Surrogate-model predictions

Hf0.5Zr0.5O2 in hafnia's polar orthorhombic form, with Hf and Zr in alternate (001) planes, Lu_Zr-V_Hf complex; ML-HSE06; defect-pair binding energy for Lu_Zr(-1) + v_Hf(0) → Lu_Zr–v_Hf(-1): 0.44 eV
rock-salt MgO, complex of a Mn atom occupying a Mg site and a Sc_Mg substitution; ML-predicted HSE06; binding energy (positive if they attract) (Fermi level at mid-gap): 0.09 eV
4H-SiC in P63mc, complex of a Si_C substitution and a vacant Si site; surrogate HSE06; binding energy evaluated at the valence band's top: 3.55 eV
crystalline InGaZnO4, with Ga and Zn ordered in rows, In replacing an O atom beside Hf at a Ga site; ML-estimated HSE06; binding energy evaluated at the valence band's top: -1.21 eV
cubic BN, yttrium at a boron site paired with a Co_i interstitial; estimated HSE06 (remark: shallow levels aren't counted); +1/0 charge-state transition energy above the VBM: 4.5 eV
CdTe in F-43m, P_i^+1, zinc-blende; ML-estimated HSE06; migration barrier: 0.65 eV
α-Al2O3, Sn on the Al sublattice adjacent to C substituting for Al; surrogate HSE06 (remark: shallow levels aren't counted); E_C − ε(-3/-4): 1.53 eV
rutile SnO2, Fe occupying one Sn site directly beside a single Ta atom replacing Sn; ML-predicted HSE06; binding energy (positive if they attract) (Fermi level at mid-gap): 0.21 eV
zinc-blende InP, Li on In's site next to a vacancy of In; surrogate HSE06; E_B (neutral): 1.28 eV
wurtzite AlN, 0 state of the C interstitial; ML-estimated HSE06; hopping barrier for long-range diffusion: 2.12 eV
sinoite (Si2N2O), one Ta atom in place of a host Si atom directly beside the Nb_Si substitutional defect; ML-predicted HSE06 (remark: shallow levels aren't counted); transition level above valence band (0/-1): 4.83 eV
zinc-blende GaSb, Zr_Ga + V_Ga complex [+1]; surrogate HSE06; migration barrier: 2.02 eV
zinc-blende ZnSe, As_Se-Mn_i complex; ML-estimated HSE06; binding energy (positive if they attract) (between neutral defects): 2.28 eV
monoclinic ZrO2 in P21/c, Ba on Zr's site next to interstitial Cr; ML-HSE06 (remark: shallow levels aren't counted); -1/-2 thermodynamic level below the CBM: 0.86 eV
AlAs, interstitial Co atom [0], zinc-blende; ML-estimated HSE06; migration barrier: 0.42 eV
zinc-blende GaAs in F-43m, nearest-neighbour configuration of one Cr atom in an interstitial position and a single Ga vacancy; estimated HSE06; binding energy (positive if they attract) (v_Ga(-1) + Cr_i(+1) → v_Ga–Cr_i(0)): 1.93 eV
germanium, Se occupying one Ge site in the first coordination shell of Lu substituting for Ge; ML-estimated HSE06; binding energy of the complex formed via Lu_Ge(-1) + Se_Ge(+2) → Lu_Ge–Se_Ge(+1): 1.32 eV
wurtzite GaN in P63mc, 1NN complex of an extra Li atom between lattice sites with K on the Ga sublattice; estimated HSE06; fixed-charge binding energy (q = +1): 0.6 eV
quartz (SiO2) in P3221, Li_i-Li_i complex; estimated HSE06; binding energy (positive if they attract) (Fermi level at the valence band's top): -1.17 eV
monoclinic Ga2O3, 1NN complex of one K atom in place of a host Ga atom with Ca occupying one Ga site; ML-HSE06; Fermi-level-dependent binding energy at the host's own trapped hole's level: 0.13 eV
diamond cubic Si in Fd-3m, Ag on Si's site next to Te on Si's site; estimated HSE06; fixed-charge binding energy (q = 0): 2.06 eV
BeO in P63mc, chromium migration by the interstitial mechanism, wurtzite, charge +3; ML-estimated r2SCAN; migration barrier: 2.07 eV
polar orthorhombic HfO2, single Hf vacancy and substitutional Ag on the Hf site on neighbouring sites; ML-estimated HSE06; reaction energy gain for Ag_Hf(-1) + v_Hf(0) → Ag_Hf–v_Hf(-1): 1.27 eV
wurtzite ZnO, nearest-neighbour configuration of Br at a site normally held by O and the Ni interstitial; ML-HSE06; binding energy (attraction positive) for Br_O(+1) + Ni_i(+2) → Br_O–Ni_i(+3): -1.03 eV